Learned estimates of DFT results for possibly hypothetical materials (not calculations).

formula; method; remark; unrelaxed work of separation [J/m²]
amorphous ZrO2 with a Sr3Ir overlayer, with 7 O/nm² at the interface; ML-r²SCAN; a learned potential made the glass; 2.9
amorphous SiO2 with a Ta3La overlayer; ML-r²SCAN; a learned potential made the glass; 2.1
amorphous HfO2 with an AlRh overlayer; ML-r²SCAN; a learned potential made the glass; 2.0
largely disordered HfW on amorphous ZrO2; ML-r²SCAN; a learned potential made the glass; 4.6
Ir3Mg on amorphous ZrO2 with 4.5 O/nm² between them; ML-r²SCAN; a learned potential made the glass; 3.6
amorphous HfO2 with a Ni3Ba overlayer, with 4.5 O/nm² at the interface; ML-r²SCAN; a learned potential made the glass; 2.4
amorphous ZrO2 with a crystalline Mo3YC4 overlayer, with 4.5 O/nm² at the interface; ML-r²SCAN; a learned potential made the glass; 3.5
amorphous HfO2 with an Au3Pd overlayer; ML-r²SCAN; a learned potential made the glass; 0.7
amorphous SiO2 with a crystalline HfTa overlayer; ML-r²SCAN; a learned potential made the glass; 3.1
amorphous Al2O3 with a Pd3Sr overlayer, with 7 O/nm² at the interface; ML-r²SCAN; a learned potential made the glass; 2.5
amorphous ZrO2 with an Au3La overlayer; ML-r²SCAN; a learned potential made the glass; 2.2
crystalline Ru3Ir on amorphous ZrO2 with 4.5 O/nm² between them; ML-r²SCAN; a learned potential made the glass; 1.9
amorphous Al2O3 with a Ti3Cu overlayer; ML-r²SCAN; a learned potential made the glass; 3.4
amorphous SiO2 with a BiRu overlayer; ML-r²SCAN; a learned potential made the glass; 0.0
amorphous Al2O3 with a Ti3Si overlayer, with 7 O/nm² at the interface; ML-r²SCAN; a learned potential made the glass; 2.5
amorphous Al2O3 with an Y3Ru overlayer; ML-r²SCAN; a learned potential made the glass; 3.3
amorphous Al2O3 with a TiSc overlayer; ML-r²SCAN; a learned potential made the glass; 4.4
largely disordered BeZr on amorphous HfO2 with 2 O/nm² between them; ML-r²SCAN; a learned potential made the glass; 3.8
amorphous Al2O3 with a WSi overlayer; ML-r²SCAN; a learned potential made the glass; 1.2
amorphous Al2O3 with a Fe3Hf overlayer; ML-r²SCAN; a learned potential made the glass; 2.9
amorphous SiO2 with a La3Sb overlayer; ML-r²SCAN; a learned potential made the glass; 2.5
amorphous HfO2 with a BePd overlayer; ML-r²SCAN; a learned potential made the glass; 2.4
amorphous Al2O3 with a largely disordered Fe3Bi overlayer; ML-r²SCAN; a learned potential made the glass; 0.5
crystalline IrNb on amorphous Al2O3 with 2 O/nm² between them; ML-r²SCAN; a learned potential made the glass; 3.2